According to ML-DFT (r2SCAN), orthorhombic BaNiGa2 (space group Cmcm) (remark: without LO-TO splitting) has a highest optical phonon frequency at Γ of 226 cm^-1.
At the ML-r2SCAN+rVV10 level, triclinic Se4H2Br2N4O3 (space group P-1) shows a predicted bandgap energy of 1.94 eV.
At the ML-DFT (r2SCAN) level, monoclinic Li19Zr9CN17 (space group Cm) shows a modulus of elasticity in shear of 115 GPa.
According to ML-DD-RSH-CAM, a tellurium antisite on the silicon site in tetragonal ordered Ge0.5Si0.5Te2 (space group I-4) (remark: further charges may be stable) has a trap level E_t − E_v (+/0) of 0.45 eV.
At the ML-r2SCAN+rVV10 level, Mo(110) on Sr-ended SrMoO3(001) (cubic perovskite structure) (remark: this method failed a lab check) shows an interfacial cleavage energy of 1.36 J/m^2.
At the ML-hybrid DFT (HSE06) level, monoclinic MnC6N2H4I2 (space group P21) shows a high-frequency dielectric constant ε_∞ of 3.31.
According to ML-r2SCAN+rVV10, trigonal Cd2GaAsSe2 (space group P3m1) has a K_0 of 59 GPa.
At the ML model of a dielectric-dependent hybrid + SOC level, the interface of β-Al0.25In0.25Ga1.5O3 with β-In0.5Ga1.5O3 on β-Al0.75Ga1.25O3(001) (remark: this method failed a lab check) shows a CBO (β-In0.5Ga1.5O3 relative to β-Al0.25In0.25Ga1.5O3) of -0.39 eV.